These calculated values have been blurred a little, so none is exact

Compound & Symmetry & Case & Method & Remark & Result \\
\hline
rutile TiO$_{2}$ & #136 & interstitial nitrogen (N$_{i}$) diffusion, triply positive & approximate DFT (r2SCAN) & - & E$_{m}$ (3D) 1.45 eV \\
InP & - & vacancy-assisted diffusion of substitutional sulfur on phosphorus sites, doubly positive & approximate DFT (r2SCAN) & The guest and the vacancy have formal charges of one sign, so they may repel, and be kept together only by the definition & E$_{m}$ (3D) 2.24 eV \\
4H-SiC & #186 & interstitial platinum (Pt$_{i}$) diffusion, net charge 0 & approximate DFT (r2SCAN) & - & (0 0 1) in-plane migration barrier 0.9 eV \\
α-quartz GeO$_{2}$ & #152 & interstitial indium (In$_{i}$) diffusion, triply positive & approximate DFT (r2SCAN) & - & migration barrier height along [0 0 1] 0.1 eV \\
zinc-blende ZnS & #216 & interstitial gold (Au$_{i}$) diffusion, singly positive & approximate DFT (r2SCAN) & - & E$_{m}$ (3D) 1.17 eV \\
zircon-type ZrSiO$_{4}$ & #141 & interstitial hydrogen (H$_{i}$) diffusion, singly positive & approximate DFT (r2SCAN) & - & migration barrier height along [0 0 1] 0.66 eV \\
Ru & - & vacancy-assisted diffusion of substitutional copper on ruthenium sites & approximate DFT (r2SCAN) & - & E$_{m}$ (3D) 1.97 eV \\
bulk 2H-WS$_{2}$ & #194 & interstitial calcium (Ca$_{i}$) diffusion, doubly positive & approximate DFT (r2SCAN) & r2SCAN's barrier changed by -0.29 eV from the smaller supercell to the larger, so it may not be converged in the cell's size & (0 0 1) in-plane migration barrier 1.74 eV \\